Mg at the Al position in alumotantite (TaAlO4) was studied in ML-r²SCAN with HSE06 band edges (remark: further charges may be stable), where its ε(+/0) − Ev equals 0.4 eV.
a-Sb39S33Te20Ge8 was studied in ML-r²SCAN+rVV10 (remark: a learned potential made the glass), where its E_form equals -0.1 eV per atom.
Within ML-r²SCAN with HSE06 band edges, the Si(001)/TiSb2 interface, with H segregation (remark: this method failed a lab check) is found to have an n-type Schottky barrier of 0.4 eV.
Within ML-r²SCAN, Zn16IrLa2 (R3m, No. 160) is found to have a bulk elastic modulus of 94 GPa.
a-Nb2O5-Ta2O5-GeO2 (molar ratio 67.6:12.6:19.8) was studied in ML-r²SCAN+rVV10 (remark: a learned potential made the glass), where its E_form equals -2.8 eV per atom.
a-SiO2-Al2O3-WO3-BaO (molar ratio 61.9:10.5:16.6:11) was studied in ML-r²SCAN+rVV10 (remark: a learned potential made the glass), where its E_form equals -2.9 eV per atom.
Within ML-r²SCAN, Ni3La on amorphous HfO2 with 2 O/nm² between them (remark: a learned potential made the glass; this method failed a lab check) is found to have an effective work function of 3.7 eV.
Within ML-r²SCAN, Rh2Pt2PdOsCo2 (P21/c, No. 14) is found to have an intrinsic resistivity at 300 K of 27 μΩ cm.
Within ML-r²SCAN+rVV10 with HSE06 band edges, a film of Fe3Si(111) on rhombohedral LaAlO3(10-11), coincidence cell 4 (remark: this method failed a lab check) is found to have an n-type Schottky barrier of 1.2 eV.
Sr3SiNi19Ge8 (P-4m2, No. 115) was studied in ML-r²SCAN, where its modulus of elasticity in shear equals 52 GPa.
Within ML-r²SCAN, amorphous Mg50Ta35Al15 oxide (remark: a learned potential made the glass) is found to have an E_form of -3.0 eV per atom.
Within an ML model of the study of a defect (r²SCAN, against HSE06's band edges), H at an interstitial site in AlAcO3 (Pm-3m, No. 221) (remark: further charges may be stable) is found to have a formation energy of the defect with the Fermi level at mid-gap, under growth conditions that favour it of 2.2 eV.
the interface of Zn0.25Cd0.75Se with Hg0.125Mg0.875Se (substrate: InP(001)) was studied in ML-HSE06 + SOC (remark: this method failed a lab check), where its VBM of Zn0.25Cd0.75Se relative to Hg0.125Mg0.875Se equals 0.6 eV.
the LuTeCl(0 1 2) surface (Pmmn, No. 59) was studied in ML-r²SCAN+D4, where its ionization potential equals 5.7 eV.
Within ML-r²SCAN, NaNH2SO3 (Pca21, No. 29) is found to have a modulus of elasticity in shear of 15 GPa.
GaAs(100) covered by SrNb2O6(011), coincidence cell 2 was studied in ML-r²SCAN+rVV10 with HSE06 band edges, where its VBM of SrNb2O6 relative to GaAs equals -3.7 eV.